Estimated by a model fitted to DFT

## monoclinic O2Zr, strontium interstitial migration, q = +2
ML-estimated r2SCAN results
migration barrier: 2.26 eV

## MgO, gallium interstitial migration, q = -1
ML-predicted HSE06 results
migration barrier: 0.91 eV

## Ge, cobalt interstitial migration, q = 0
surrogate r2SCAN results
migration barrier: 0.15 eV

## zinc blende BN, niobium interstitial migration, q = 0
ML-estimated r2SCAN results
migration barrier: 1.81 eV

## Si, aluminum interstitial migration, q = 0
ML-r2SCAN results
migration barrier: 1.37 eV

## WC-type NTa, diffusion of the Cu_N-V_N complex
ML-r2SCAN results
migration barrier: 4.44 eV

## Nb, diffusion of the As_Nb-V_Nb complex
surrogate r2SCAN results
migration barrier: 1.09 eV

## 4H-CSi, diffusion of the Sn_C-V_C complex, q = 0
ML-HSE06 results
migration barrier: 6.3 eV

## fluorite-type CoSi2, diffusion of the Lu_Si-V_Si complex
ML-estimated r2SCAN results
migration barrier: 2.33 eV

## ordered ferroelectric HfO4Zr, aluminum interstitial migration, q = +1
ML-estimated HSE06 results
migration barrier: 2.06 eV

## zinc blende SZn, tin interstitial migration, q = 0
ML-predicted HSE06 results
migration barrier: 0.85 eV

## rhombohedral AlLaO3, gold interstitial migration, q = +3
ML-predicted HSE06 results
migration barrier: 2.21 eV

## Ir, diffusion of the Be_Ir-V_Ir complex
ML-estimated r2SCAN results
migration barrier: 1.93 eV

## InP, potassium interstitial migration, q = +1
estimated r2SCAN results
migration barrier: 1.17 eV

## bulk 2H-MoS2, calcium interstitial migration, q = +2
ML-r2SCAN results
migration barrier: 1.35 eV